Formula; Symmetry; Method; Effective mass of holes [mₑ]
InCoS3; Pnma; ML-r2SCAN meta-GGA; 1.9